Ba16VAs7Ru8O48 (R-3m) by ML-DFT-r2SCAN => predicted volume deformation potential of the minimum direct band gap 0.1 eV
SrScLiSe2S (Cmcm), temp. 300 K by ML-DFT-r2SCAN => C_v-weighted anharmonic phonon linewidth as % of frequency 2.2
SrLa3Al4Zn5 (Pmn21) by ML-DFT-r2SCAN => volume-normalized absorption cross section of a small nanosphere in water (400–700 nm) 15 μm²/μm³
LaGa2P3 (Cmc21) by ML-r2SCAN+rVV10 shifted to the HSE06 gap => optical birefringence (λ → ∞) 0.14